YF3 in P-3c1, Mg on Y's site; ML-r²SCAN with HSE06 band edges (remark: further charges may be stable); transition level above valence band (0/-1): 2.41 eV
Ac2NiSi in Amm2, (113) surface; ML-r²SCAN; work function: 2.77 eV
melt-quenched amorphous HfZrAlSiO<sub>x</sub>N<sub>y</sub> (Hf:Zr:Al:Si = 44:40:9:7, O:N = 86:14); ML-r²SCAN (remark: a learned potential made the glass); static dielectric constant: 20.4
Sc2Ta2SiS3O10 in P-4m2; ML-HSE06; estimated band gap: 1.77 eV
Ra<sub>2</sub>AlScTi<sub>2</sub>O<sub>9</sub> in Cmmm; ML-r²SCAN; hole mass: 2.13 m_e
chalcopyrite MgGeSb<sub>2</sub>, Fe<sub>Ge</sub> defect; an ML model of the study of a defect (r²SCAN+rVV10, against HSE06's band edges) (remark: further charges may be stable); defect's formation energy in mid-gap, under the growth that favours it: 1.34 eV
Nb<sub>4</sub>N<sub>3</sub>H in P6<sub>3</sub>/mmc; ML-PBEsol; estimated band gap: 0.00 eV
Sr<sub>2</sub>TiF<sub>6</sub> in P4<sub>2</sub>/mnm; ML-HSE06; electronic permittivity: 2.10